Machine-learning estimates, not calculations

ThP(100) deposited on Ba2Nb5O9(001) | surrogate r2SCAN+rVV10 | W_sep: 2.04 J/m^2
Fe3Al(111) deposited on hexagonal CdS(0001)B | surrogate r2SCAN+rVV10 (remark: this method failed a lab check: work of separation) | W_sep: 2.18 J/m^2
I4/m Zr5Te4(100) on Pnma LaGaO3(100) | surrogate r2SCAN+rVV10 (remark: this method failed a lab check: work of separation) | W_sep: 0.97 J/m^2
Ta6S(10-1) deposited on B6P(10-11) | surrogate r2SCAN+rVV10 (remark: this method failed a lab check: work of separation) | W_sep: 4.1 J/m^2
BeF2(10-11) deposited on LuNiSb(110) | surrogate r2SCAN+rVV10 | W_sep: 1.2 J/m^2
Li(110) on YB6(111) (calcium hexaboride structure) | surrogate r2SCAN+rVV10 (remark: this method has passed no lab check, and failed one on pairs that react) | W_sep: 1.45 J/m^2
Pd(111) coating on ZrSi2(001) | surrogate r2SCAN+rVV10 (remark: this method has passed no lab check, and failed one on pairs that react) | W_sep: 4.33 J/m^2
PtCoO2(0001) deposited on MgAl2O4(111) | surrogate r2SCAN+rVV10 (remark: this method failed a lab check: work of separation) | W_sep: 3.65 J/m^2
TiAlN2(001) [rock salt (100)] deposited on Cu(110) | surrogate r2SCAN+rVV10 | W_sep: 2.21 J/m^2
NiSi2(110) deposited on Ru(10-10) | surrogate r2SCAN+rVV10 | W_sep: 4.23 J/m^2
Pb(001) coating on ReB2(11−20) | surrogate r2SCAN+rVV10 (remark: this method has passed no lab check, and failed one on pairs that react) | W_sep: 1.98 J/m^2
Cu3Au(111) coating on C54-structured TiSi2(010) | surrogate r2SCAN+rVV10 (remark: this method has passed no lab check, and failed one on pairs that react) | W_sep: 3.02 J/m^2
RuO2(110) deposited on Ba2ZrO4(110) | surrogate r2SCAN+rVV10 (remark: this method failed a lab check: work of separation) | W_sep: 1.38 J/m^2
V3Si(111) deposited on Zr2InN(0001) | surrogate r2SCAN+rVV10 | W_sep: 4.16 J/m^2
Pm-3m CoGa(111) on P63/mmc ScTe(10-10) | surrogate r2SCAN+rVV10 | W_sep: 1.92 J/m^2
ZnGa2Te4(100) deposited on ZnGa2O4(100) | surrogate r2SCAN+rVV10 | W_sep: 1.13 J/m^2
Fm-3m KCl(100) on C2/m HgCdO2(010) | surrogate r2SCAN+rVV10 | W_sep: 0.41 J/m^2
NbRh3(111) deposited on Tl(0001) | surrogate r2SCAN+rVV10 | W_sep: 2.38 J/m^2
P-3m1 SrMg2Bi2(10-11) on P63mc BeO(11-20) | surrogate r2SCAN+rVV10 | W_sep: 0.45 J/m^2
R-3m Bi(0001) on I41/amd WB(001) | surrogate r2SCAN+rVV10 | W_sep: 1.01 J/m^2
Al(100) deposited on TiSb2(110) | surrogate r2SCAN+rVV10 | W_sep: 1.79 J/m^2
Pt(100) deposited on Ta5B6(111) | surrogate r2SCAN+rVV10 | W_sep: 5.08 J/m^2
Ag2BaSnSe4(001) deposited on K3OI(100) | surrogate r2SCAN+rVV10 | W_sep: 0.82 J/m^2
Ti3AlC(111) deposited on Na(110) | surrogate r2SCAN+rVV10 | W_sep: 1.58 J/m^2